Estimated by a model fitted to DFT

film of orthorhombic V6Si5(010) on hexagonal magnesium(10-11) by ML-predicted r²SCAN+rVV10 => work of interfacial separation 2.31 J m-2